| Crystal | Symmetry | System | Method | Remark | Result |
|---|---|---|---|---|---|
| TiS2 contact to monolayer SnSe2 | - | - | ML-r2SCAN+rVV10 with HSE06 band edges | this method failed a lab check | Schottky barrier height for electrons 0.75 eV |
| orthorhombic TaNbH18N6F10 | Pmn2_1 | (110) face | ML-r2SCAN+rVV10 | - | surface formation energy 0.21 J m-2 |
| orthorhombic Sr3AgF7 | Cmcm | - | ML-r2SCAN meta-GGA | - | effective mass of electrons 0.65 m₀ |
| tetragonal Mg10Zn6Cu3Si2 | I4/mmm | - | ML-r2SCAN meta-GGA | - | unscreened plasma frequency 5.33 eV |